These calculated values have been blurred a little, so none is exact.

The entry for the F(O)–v(O) center in cubic yttrium oxide records the approximate HSE06 binding energy (positive if they attract) (F_O(+1) + v_O(+2) → F_O–v_O(+3)) as -0.6 eV.
For reference, the approximate HSE06 + SOC hole barrier from the first layer into the second for the In0.75Ga0.25As0.4375P0.5625–In0.4375Al0.3125Ga0.25As0.25P0.75 heterointerface grown on GaAs(001) is about 0.30 eV.
This section concerns Ia-3 La2O3(110) on Cmcm InI(001), whose valence offset (film less substrate) in approximate r2SCAN+rVV10 with HSE06 band edges is about -2.58 eV.
Modelling substitutional Ga on Si site 2 of plane 5, with 4 Si nearest neighbors, in sample 1 of an amorphous Ti0.50Si0.50 contact to Si with approximate r2SCAN (VASP, relaxed, cells: 2), one finds that the segregation energy from the bulk is -0.8 eV.
Within the approximate HSE06 approximation, the binding energy (positive if they attract) (between neutral defects) for N on O's site next to Si on Hf's site in HfO2 (Pca21) takes the value 0.76 eV.
The value we adopt for the approximate r2SCAN+rVV10 with HSE06 band edges hole barrier from the lower sheet into the upper of lead iodide/hafnium disulfide bilayer (remark: this method failed a lab check: barrier for holes) is 0.03 eV.
